Estimated by a model fitted to DFT

{"formula": "theta-Al2O3", "sg": "C2/m", "case": "complex of Ba replacing an Al atom and Re at an Al site", "xc": "estimated HSE06", "equilibrium binding energy at the valence band's top [eV]": -0.63}